{"compound": "Sn3PdSc3", "space_group": "C2/m, monoclinic", "method": "ML-r2SCAN meta-GGA", "heat of formation [eV atom⁻¹]": -0.72}
{"compound": "CrNa2K2O5", "space_group": "R3m, rhombohedral", "method": "ML-r2SCAN+U", "heat of formation [eV atom⁻¹]": -1.87}
{"compound": "Hf2Na3KO6", "space_group": "P6_3/mcm, hexagonal", "method": "ML-r2SCAN meta-GGA", "heat of formation [eV atom⁻¹]": -2.77}
{"compound": "Ca8Pt7HfTe8O48", "space_group": "P312", "method": "ML-r2SCANh", "heat of formation [eV atom⁻¹]": -1.69}
{"compound": "Pd18CuTa2", "space_group": "I4/mmm, tetragonal", "method": "ML-r2SCAN meta-GGA", "heat of formation [eV atom⁻¹]": -0.27}
{"compound": "Al10Mn2Th", "space_group": "Cmcm, orthorhombic", "method": "ML-r2SCAN meta-GGA", "heat of formation [eV atom⁻¹]": -0.26}
{"compound": "WTiY2O8", "space_group": "I-4, tetragonal", "method": "ML-r2SCAN meta-GGA", "heat of formation [eV atom⁻¹]": -3.33}
{"compound": "Y6Si4Ag3Ge8Pt3", "space_group": "Cmm2, orthorhombic", "method": "ML-r2SCAN meta-GGA", "heat of formation [eV atom⁻¹]": -0.70}
{"compound": "Ca2Pt4Ge3", "space_group": "Cmce", "method": "ML-r2SCAN meta-GGA", "heat of formation [eV atom⁻¹]": -0.83}
{"compound": "Rh7Pt5", "space_group": "C2/m", "method": "ML-r2SCAN meta-GGA", "heat of formation [eV atom⁻¹]": 0.00}
{"compound": "Ti6SiCd3P2", "space_group": "C2/m, monoclinic", "method": "ML-r2SCAN meta-GGA", "heat of formation [eV atom⁻¹]": -0.64}
{"compound": "Li2V3Si5", "space_group": "Cmmm, orthorhombic", "method": "ML-r2SCAN meta-GGA", "heat of formation [eV atom⁻¹]": -0.35}
{"compound": "SrLaPt2Cd4", "space_group": "Amm2", "method": "ML-r2SCAN meta-GGA", "heat of formation [eV atom⁻¹]": -0.67}
{"compound": "SrRu2O5", "space_group": "R-3m", "method": "ML-r2SCAN meta-GGA", "heat of formation [eV atom⁻¹]": -1.62}
{"compound": "Ga2CuTe4", "space_group": "I-4, tetragonal", "method": "ML-r2SCAN meta-GGA", "heat of formation [eV atom⁻¹]": -0.29}
{"compound": "BaCaMgBi2", "space_group": "Cmc21", "method": "ML-r2SCAN+rVV10", "heat of formation [eV atom⁻¹]": -1.00}